Surrogate-model predictions

* polar orthorhombic HfO<sub>2</sub> (Pca2<sub>1</sub>, #29), Br<sub>O</sub>–Ba<sub>Hf</sub> center: ML-estimated HSE06 binding energy (positive if they attract) (Ba_Hf(+1) + Br_O(+3) → Ba_Hf–Br_O(+4)) 0.8 eV
* θ-Al<sub>2</sub>O<sub>3</sub> (C2/m, #12), V<sub>O</sub>-mediated S<sub>O</sub> diffusion, charge state -2: ML-estimated r²SCAN migration barrier 4.59 eV
* wurtzite GaN (P63mc), vacancy of Ga next to interstitial Cu: ML-estimated HSE06 (remark: shallow levels aren't counted) transition level above valence band (+2/+1) 0.03 eV
* bixbyite In2O3 (Ia-3), Nb on In's site next to Se on O's site: ML-predicted HSE06 binding energy (positive if they attract) (between neutral defects) 0.05 eV
* InGaZnO4 (P2/m), P on Zn's site next to Zn on Ga's site, an ordered alloy: surrogate HSE06 binding energy (positive if they attract) (P_Zn(+3) + Zn_Ga(-1) → P_Zn–Zn_Ga(+2)) 1.16 eV
* SiC (P63mc), Mn migration by the interstitial mechanism, 4H, charge +2: ML-predicted HSE06 migration barrier 2.93 eV
* diamond cubic Si (Fd-3m), interstitial Cl next to interstitial Cu: ML-predicted HSE06 (remark: shallow levels aren't counted) transition level above valence band (+1/0) 0.7 eV
* 2H-MoS2 (P63/mmc), Ge on Mo's site next to Nb on Mo's site: ML-estimated HSE06 binding energy (positive if they attract) (Fermi level at mid-gap) -0.44 eV